Note: every value here is a machine-learned estimate of the named method's result; none was calculated or measured. Some random noise has been added.

In ML-estimated r2SCAN, the dopant segregation energy associated with B substituting for Si sitting between the PdSn3 (relaxed from COD 1536193) film and the Si(001) surface (remark: an idealized interface) is -0.3 eV.
The value we adopt for the ML-estimated r2SCAN interface segregation energy (lowest-energy interface site minus semiconductor bulk site) of the Ni interstitial placed at the LaSi2 (ThSi2 type)-on-SiGe(001) interface (remark: an idealized interface) is about -1.9 eV.
Turning to the Ru(0001)/HfO2(001) (baddeleyite structure) stack with N impurities at 2.5e14 cm⁻² between the layers (remark: not checked against measurements), the ML-estimated r2SCAN work of separation amounts to 1.2 J/m2.
Estimated neutral complex binding energy for the first-neighbour pair formed by a single Cu interstitial and the Cl_As substitutional defect in GaAs (ML-estimated HSE06): about 0.31 eV.
We consider a single Be atom replacing Si and Cu at a site normally held by Ge side by side in SiGe, ordered as zinc blende (the real alloy is random), for which the ML-estimated HSE06 pair binding energy (energy of the isolated neutral defects minus that of the neutral pair) is about 1.0 eV.
For W at an interstitial site held at the dopant-decorated vacancy Sn2V in silicon (remark: all defects neutral), we find the ML-estimated HSE06 binding energy of the added interstitial to be 2.7 eV.
At the ML-estimated HSE06 level, the defect binding energy (pair and separate parts all uncharged, positive means bound) for a single Sn atom replacing Si directly beside an extra C atom between lattice sites in β-Si3N4 is 1.1 eV.
The pairwise binding energy obtained with ML-estimated HSE06 for one Mn atom in place of a host Si atom paired with Cd on a host lattice site at nearest-neighbour distance in Si (Fd-3m) (remark: all defects neutral) is about 0.5 eV.
Going by ML-estimated HSE06, the pair binding energy (energy of the isolated neutral defects minus that of the neutral pair) for a complex of substitutional Zr on the Te site and one Fe atom adsorbed on the sheet at nearest-neighbour separation in monolayer MoTe2 should be 1.67 eV.
For reference, the ML-estimated r2SCAN segregation energy (best interface site versus semiconductor bulk, negative values favour pile-up) for an interstitial Mn atom at the Ge(001) face beneath a layer of ScGe (remark: an idealized interface) is about -2.7 eV.
Note that the ML-estimated r2SCAN interface segregation energy for the Ni2Ga3/Si(110) interface with one vanadium atom in an interstitial position (remark: an idealized interface) is about -2.3 eV.
Within ML-estimated r2SCAN, the segregation energy per dopant atom for an extra Cr atom between lattice sites sitting between the amorphous Zr0.7La0.3O1.85 film and the Si(001) surface (remark: an idealized interface; a learned potential made the glass) comes to 0.18 eV.
The ML-estimated r2SCAN+rVV10 result for the separation energy per unit area (after relaxation, impurity kept on the side that minimizes the energy) of ZrO2(101) (tetragonal zirconia structure) covered first with 1.3e15 atoms/cm² of N and then with Ta(110) (remark: this method failed a lab check: a work of adhesion's change between two substrates) is about 1.0 J/m2.
The short answer is that the ML-estimated HSE06 pair binding energy (neutral charge states, negative if unbound) for a pair of adjacent defects in bulk 2H-WS2 comprising the Cl_i defect and La on the W sublattice is about 1.2 eV.
Estimated pair binding energy for a defect pair in tetragonal SrTiO3 with one B atom in place of a host Sr atom next to substitutional Mo on the Sr site (remark: all defects neutral) (ML-estimated HSE06): 0.39 eV.
In ML-estimated r2SCAN+rVV10, the relaxed work of adhesion associated with Pd(111) on rutile-type RuO2(100) with 11.5 atoms of F per square nanometre between them (remark: this method has passed no lab check, and failed one on pairs that react) is 1.83 J/m2.
The table lists the ML-estimated r2SCAN dopant segregation energy for Er3Si5 on Ge(110) with a single P atom replacing Ge at the interface (remark: an idealized interface) as -1.48 eV.
Estimated complex binding energy (sum of the two neutral formation energies minus that of the neutral pair) for the nearest-neighbour configuration of a single Co interstitial and the Sb-on-W substitution in WS2 (P63/mmc) (ML-estimated HSE06): 1.1 eV.
